Ta2Pd9Ag (P4/mmm, tetragonal); ML-r2SCAN; elastic shear modulus 84 GPa